Estimates, from a fitted model

For each compound: ML-estimated Young's modulus E [GPa]; ML-estimated highest optical phonon frequency [cm⁻¹]
As2CaGe: 51 291
Al2BaGd2O7: 230 742
BFe3In: 190 630
Ba0.92Ni4Sn11.34Sb0.66: 100 206
Hf0.25Nb0.75B2: 544 829
Ti0.65Ta0.11V0.2256Co0.0144C: 470 727
Ge4NdNi9: 170 307
Ru0.58Rh0.42: 400 253
GaNOZr3: 230 540
Ag2HfSb4Sr6: 63 178
La0.14Er6.86C2I12N: 33 542
TiC0.931Co0.049: 450 666
SrZr6C6Sb4: 150 773
vanadium monohydride (VH): 210 1189
CaGd2Al2Se7: 62 369
Hf0.69Nb0.31B2: 558 841
Ti0.1716Nb0.4884Ta0.33V0.01C: 511 700
GdSi2: 110 413
Sm0.01Zn2.99Sb2: 49 191
Ti0.77Zr0.23B2: 555 871
Gd0.1Ce0.9Pt3: 150 189
Ag2B3CPr2Ti: 160 928
Zr2Bi: 100 221
GdCo0.2Cu1.8Ge2: 140 289
cubic Al5Ir4Pt (Pm-3m, No. 221): 270 388
O5TeTi: 200 897
Cu14O24Si5: 120 1001
cubic Co0.98Pt0.02 (Fm-3m, No. 225): 210 276
trigonal H2O2Sr (P-3m1, No. 164): 48 3948
NbHfV: 90 261
AlEuGe: 90 316
Ca6Cr2N6H: 130 1329